Calculated results with some random noise added

compound; symmetry; case; theory; remark; ε(-1/0) − Ev [eV]
monoclinic HfO2; P21/c; Al on Hf's site next to interstitial Li; approximate HSE; some electrons of Al_Hf–Li_i(-1) may be the host's own; 5.65